At the ML-HSE06 level, orthorhombic Rb4TlI5 in Immm shows an estimated band gap E_g of 4.11 eV. At the ML-HSE06 level, LaPSe in P21/m shows an estimated band gap E_g of 0.43 eV. According to ML-HSE06, monoclinic MgNi2BPdF11 in P2_1 has an estimated band gap E_g of 3.62 eV. At the ML-PBE0 level, trigonal Sr3LaMn8(PO4)8 in P3 shows an estimated band gap E_g of 5.36 eV.